Machine-learning estimates, not calculations

| formula | symmetry | system | functional | binding energy (Be_Hf⁰ + In_Hf⁻ -> (Be_Hf–In_Hf)⁻, energy cost of separating the pair) [eV] |
|---|---|---|---|---|
| monoclinic HfO2 | P21/c | Be on Hf's site next to In on Hf's site | ML-estimated HSE06 hybrid DFT | 0.82 |